Machine-learning estimates for materials that may not exist (not first-principles results):

## Hf5N6Ta (R32, No. 155)
ML-r²SCAN results
Drude plasma energy ħΩ_p: 6.75 eV